ML estimates for known or invented materials (not first-principles results)

With ML-r2SCAN+rVV10, we obtain for In₂₅.₁Ge₁₂.₄O₆₂.₅ glass (remark: a learned potential made the glass) a Young's modulus E of 97 GPa.
Calculations on W₁₄.₈B₁₃.₃Nb₂.₁O₆₉.₇ glass with ML-r2SCAN+rVV10 (remark: a learned potential made the glass) yield a Young's modulus E of 36.6 GPa.
Calculations on non-crystalline nickel-tungsten-aluminum (93 at.% Ni, 4 at.% W and 3 at.% Al) with ML-DFT (r2SCAN) (remark: a learned potential made the glass; the modulus is about 15% above a fully relaxed glass's) yield a Young's modulus E of 134 GPa.
Calculations on Sn₂₄.₄Zn₄.₆Si₃.₅In₂.₈O₆₄.₇ glass with ML-r2SCAN+rVV10 (remark: a learned potential made the glass) yield a Young's modulus E of 116 GPa.
With ML-r2SCAN+rVV10, we obtain for amorphous Mg86La14 oxynitride with 29% N (remark: a learned potential made the glass) a Young's modulus E of 107 GPa.
With ML-r2SCAN+rVV10, we obtain for Zn₂₂.₅La₁₄.₆W₄.₆O₅₈.₂ glass (remark: a learned potential made the glass) a Young's modulus E of 78 GPa.
Calculations on Ta₁₅.₃La₈.₇Y₆.₇Si₂.₇O₆₆.₇ glass with ML-r2SCAN+rVV10 (remark: a learned potential made the glass) yield a Young's modulus E of 91 GPa.
Calculations on BC:H glass (20 at.% B, 68 at.% C and 12 at.% H, mass density 2.823 g cm⁻³) with ML-r2SCAN+rVV10 (remark: a learned potential made the glass) yield a Young's modulus E of 532 GPa.
Calculations on Zn₂₆.₁Ge₁₀.₁Si₅.₉O₅₈ glass with ML-r2SCAN+rVV10 (remark: a learned potential made the glass) yield a Young's modulus E of 81 GPa.
Calculations on amorphous C73La20Sr7 oxide with ML-r2SCAN+rVV10 (remark: a learned potential made the glass) yield a Young's modulus E of 51.7 GPa.
Calculations on amorphous In72Ge16Sn12 oxide with ML-r2SCAN+rVV10 (remark: a learned potential made the glass) yield a Young's modulus E of 105 GPa.
With ML-r2SCAN+rVV10, we obtain for amorphous Hf68Pd32 oxynitride with 36% N (remark: a learned potential made the glass) a Young's modulus E of 138 GPa.
With ML-r2SCAN+rVV10, we obtain for La₁₈.₂Hf₁₄.₁Bi₄.₈O₆₂.₈ glass (remark: a learned potential made the glass) a Young's modulus E of 90 GPa.
Calculations on Si₂₆.₄Ca₁₄.₈O₄₁.₁N₁₇.₆ glass with ML-r2SCAN+rVV10 (remark: a learned potential made the glass) yield a Young's modulus E of 98 GPa.
Calculations on amorphous Bi64Sr19P17 oxide with ML-r2SCAN+rVV10 (remark: a learned potential made the glass) yield a Young's modulus E of 41.9 GPa.
Calculations on amorphous Si40Li27Ta20Sc13 oxide with ML-r2SCAN+rVV10 (remark: a learned potential made the glass) yield a Young's modulus E of 79 GPa.